an ML model of a dielectric-dependent hybrid with spin–orbit coupling gives the BaHf0.25Ge0.75O3–YIn0.25Lu0.75O3 heterointerface on BaHf0.25Ge0.75O3(001) (remark: this method failed a lab check) a conduction band offset E_c(YIn0.25Lu0.75O3) − E_c(BaHf0.25Ge0.75O3) of 2.84 eV.
an ML model of a dielectric-dependent hybrid with spin–orbit coupling gives the YScO3–SrGeO3 heterointerface on SrHf0.5Ge0.5O3(001) (remark: this method failed a lab check) a conduction band offset E_c(SrGeO3) − E_c(YScO3) of -4.04 eV.
an ML model of a dielectric-dependent hybrid with spin–orbit coupling predicts that the CaZr0.5Ge0.5O3–AgNbO3 heterointerface on AgNbO3(001) (remark: this method failed a lab check) has a conduction band offset E_c(AgNbO3) − E_c(CaZr0.5Ge0.5O3) of -3.02 eV.
an ML model of a dielectric-dependent hybrid with spin–orbit coupling predicts that the KTaO3–KTa0.25Nb0.75O3 heterointerface on CaZr0.25Hf0.75O3(001) (remark: this method failed a lab check) has a conduction band offset E_c(KTa0.25Nb0.75O3) − E_c(KTaO3) of -0.60 eV.
an ML model of a dielectric-dependent hybrid with spin–orbit coupling predicts that the AgNbO3–PbHf0.25Ti0.75O3 heterointerface on SrTiO3(001) (remark: this method failed a lab check) has a conduction band offset E_c(PbHf0.25Ti0.75O3) − E_c(AgNbO3) of 0.45 eV.
an ML model of a dielectric-dependent hybrid with spin–orbit coupling predicts that the β-Al0.25In0.25Ga1.5O3–β-Al1.5Ga0.5O3 heterointerface on β-Al1.25Ga0.75O3(010) (remark: this method failed a lab check) has a conduction band offset E_c(β-Al1.5Ga0.5O3) − E_c(β-Al0.25In0.25Ga1.5O3) of 1.66 eV.
an ML model of a dielectric-dependent hybrid with spin–orbit coupling predicts that the β-In0.5Ga1.5O3–β-In0.25Ga1.75O3 heterointerface on β-Ga2O3(−201) (remark: this method failed a lab check) has a conduction band offset E_c(β-In0.25Ga1.75O3) − E_c(β-In0.5Ga1.5O3) of 0.12 eV.
an ML model of a dielectric-dependent hybrid with spin–orbit coupling gives PbHf0.25Ge0.75O3/PbTi0.5Ge0.5O3 on SrTiO3(001) (remark: this method failed a lab check) a conduction band offset E_c(PbTi0.5Ge0.5O3) − E_c(PbHf0.25Ge0.75O3) of 0.32 eV.